crystal & space group & functional & result \\
\hline
wurtzite manganese selenide & - & ML-r2SCAN and HSE06 & ion-clamped dielectric constant 5.2 \\
Ba3Mo2S9 & C2/c & ML-HSEsol & ion-clamped dielectric constant 6.3 \\
Tl2Ga4O9 & P-1 & ML-DFT (r2SCAN) & r2SCAN high-frequency relative permittivity 4.7 \\
Tl$_2$MnCdTe$_4$ & I$\bar{4}$2m & ML-PBEsol+U, on the structure from r2SCAN & ion-clamped dielectric constant 12 \\
NaBi$_5$Ta$_4$O$_{18}$ & Cm & ML-hybrid DFT (HSE06) & ion-clamped dielectric constant 4.9 \\
Ho$_2$Cu(SeO$_4$)$_2$(TeO$_3$)$_2$ & P$\bar{1}$ & ML-hybrid DFT (HSE06) & ion-clamped dielectric constant 3.4 \\
NaLu2RuO6 & P21/c & ML-hybrid DFT (HSE06) & ion-clamped dielectric constant 4.8 \\
Ga$_{12}$SiGe$_2$S$_{12}$ & P$\bar{1}$ & ML-DFT (r2SCAN) & ion-clamped dielectric constant 7.4 \\
CsHSi$_2$O$_5$ & Pnma & ML-DFT (r2SCAN) & r2SCAN high-frequency relative permittivity 2.4 \\
Fe(SeO$_3$)F & P2$_1$/c & ML-r2SCAN+U and HSE06 & ion-clamped dielectric constant 3.8 \\
LiAlSnO$_4$ & Fddd & ML-DFT (r2SCAN) & r2SCAN high-frequency relative permittivity 3.3 \\
NaBa2TcN4 & Pmmn & ML-r2SCAN and HSE06 & ion-clamped dielectric constant 4.9 \\